Learned estimates of DFT results.

BaHo2PtO5 (Pnma) / ML-r2SCAN / elastic stiffness constant C12 99 GPa